# Estimates from a network trained on simulations (not first-principles results)

We ran ML-r2SCAN+rVV10 on amorphous La₂O₃-ZrO₂-SiO₂-Y₂O₃ (molar ratio 27.3:54.5:15.6:2.6) (remark: a learned potential made the glass) and found that its formation energy E_f is -3.67 eV/atom.
When a dilute Y dopant in Zr (No. 194) is calculated with ML-r2SCAN, the solution enthalpy referenced to the pure solute element is 0.35 eV.
We ran ML-r2SCAN+rVV10 on the (101) facet of magnesium aluminum telluride (MgAl₂Te₄) (No. 25) and found that its specific surface energy is 0.45 J/m2.
When Hg vacancy in Ag2HgSnS4 (I-4) (in the growth that favours it most) is calculated with ML-r2SCAN with HSE06 band edges (remark: further charges may be stable), the E_form (EF at midgap) is 1.55 eV.